Machine-learning estimates, not calculations

P42/mnm MgF2(100) on Fm-3m SnTe(111) | ML-r²SCAN+rVV10 | interface separation energy 0.24 J/m^2
Co2MnSi(111)/SrPd5(10-10) interface | ML-r²SCAN+rVV10 | interface separation energy 3.9 J/m^2
NdPdBi(110)/hexagonal CdSe(11-20) interface | ML-r²SCAN+rVV10 | interface separation energy 1.01 J/m^2
CaMg2N2(10-11)/MgAl2C2(10-11) interface | ML-r²SCAN+rVV10 | interface separation energy 2.75 J/m^2
MnAl(201)/monoclinic MoO2(100) interface | ML-r²SCAN+rVV10 | interface separation energy 2.08 J/m^2
CoAl(110) on NiGe(011) (MnP structure) | ML-r²SCAN+rVV10 (remark: this method has passed no lab check, and failed one on pairs that react) | work of interfacial separation per unit area 2.65 J/m^2
R-3m Ba3V2O8(01-12) on P4/nmm AgLaOS(001) | ML-r²SCAN+rVV10 | interface separation energy 0.81 J/m^2
PbF2(110)/CdSnAs2(100) interface | ML-r²SCAN+rVV10 | interface separation energy 0.24 J/m^2